Surrogate-model predictions

formula, functional, remark, work of separation [J/m²]
P-6m2 WN(10-10)/Ibam Ba2ZnBi2(010) junction, ML-r2SCAN+rVV10, this method failed a lab check: work of separation, 0.88
R-3m Bi(0001) on Fm-3m K2Se(111), ML-r2SCAN+rVV10, this method failed a lab check: work of separation, 0.24